Compound, Space group, Functional, Estimated band gap [eV]
Ba2SiGeRu3Pt3, R3m, ML-r²SCAN, 0.00
Cu₅As₃, P2₁2₁2, ML-r²SCAN+rVV10, 0.00
RbScSe₂, C2/c, ML-r²SCAN+rVV10, 2.29
ZnV₃O₈, P2₁/m, ML-r²SCAN+U, 1.03
Co₃Al₂Sn₃O₁₂, Ia3̄d, ML-r²SCAN+U+rVV10, 2.34
Ca3Ti7Ga4SbPb, Cmmm, ML-r²SCAN, 0.00
K₃Li₂Ni₂Pd₃O₁₀, P1̄, ML-r²SCAN+U, 0.39
AgCd2ClO6, R3, ML-r²SCAN, 0.78
Zr₅Sn₃Ge₃B, P6̄m2, ML-r²SCAN, 0.00
titanium dinitride, Pcca, ML-r²SCAN, 0.00
HfCrSb, Pnma, ML-r²SCAN, 0.00
Sr2Bi2O2Te3, C2/m, ML-r²SCAN, 1.18
Cs₂CdSe₂, Ibam, ML-r²SCAN+rVV10, 2.45
Sc₃AlCo₃IrSe₁₂, P2₁/m, ML-r²SCAN+D4, 0.32
CuAg2GePd3, C2/c, ML-r²SCAN, 0.00
ZrNiRhPt, Pmmm, ML-r²SCAN, 0.00